F1 Hf1 N1 (R-3m) was studied in ML-r²SCAN+rVV10 shifted to the HSE06 gap, where its Δn at 589 nm equals 0.19.
Within ML-r²SCAN+rVV10 shifted to the HSE06 gap, As2 Ba1 Sr1 (P-62m) is found to have a Δn at 589 nm of 1.1.
Hf1 O15 Pb5 Ti4 (Cmm2) was studied in ML-r²SCAN shifted to the HSE06 gap, where its Δn at 589 nm equals 0.03.
Within ML-r²SCAN+rVV10 shifted to the HSE06 gap, I6 Na2 Zr1 (R-3) is found to have a Δn at 589 nm of 0.024.
Cr1 F6 In3 (Pmn2_1) was studied in ML-r²SCAN+U shifted to the HSE06 gap, where its Δn at 589 nm equals 0.3.
Within ML-r²SCAN shifted to the HSE06 gap, B2 K3 Nb3 O12 (P31m) is found to have a Δn at 589 nm of 0.04.
Within ML-r²SCAN+rVV10 shifted to the HSE06 gap, Ca10 Cl35 Cs6 K3 Rb6 (P-1) is found to have a Δn at 589 nm of 0.004.
Within ML-r²SCAN+rVV10 shifted to the HSE06 gap, Fr2 Hf1 O3 (P2_1/m) is found to have a Δn at 589 nm of 0.05.